Surrogate-model predictions

## P4/mcc NbTe4(110) on Pm-3m VIr3(100)
ML-predicted r2SCAN+rVV10 results
work of separation: 2.6 J/m²

## Zr₃AlN(010) [Cmcm] on top of Ag(111) [Fm3̄m]
ML-predicted r2SCAN+rVV10 results
work of separation: 2.9 J/m²

## Mo₂C(010) [Pbcn] on top of TaAs(001) [I4₁md]
ML-predicted r2SCAN+rVV10 results
work of separation: 4.6 J/m²

## Pnma CaSc2O4(001) on P42/nmc HgI2(001)
ML-predicted r2SCAN+rVV10 results
work of separation: 0.4 J/m²

## V₃Sn(100) [Pm3̄n] on top of PbSe(100) [Fm3̄m]
ML-predicted r2SCAN+rVV10 results
remark: this method failed a lab check: work of separation
work of separation: 1.7 J/m²

## R-3c LaCuO3(01-12) on P63/mmc Pt2Si3(10-10)
ML-predicted r2SCAN+rVV10 results
work of separation: 4.4 J/m²

## Ni₃Sn₄(100) [C2/m] on top of SrSn(001) [Cmcm]
ML-predicted r2SCAN+rVV10 results
work of separation: 1.8 J/m²

## Sb(0001) bonded to Mg-terminated cubic perovskite-structured KMgF₃(001)
ML-predicted r2SCAN+rVV10 results
remark: this method failed a lab check: a work of adhesion's change between two substrates
work of separation: 0.2 J/m²